Machine-learning estimates, not calculations

{"compound": "polar orthorhombic HfO2", "system": "one W atom in place of a host Hf atom directly beside Ta on the Hf sublattice", "method": "ML-HSE06", "binding energy (positive if they attract) (Ta_Hf(-4) + W_Hf(-4) → Ta_Hf–W_Hf(-8)) [eV]": -1.08}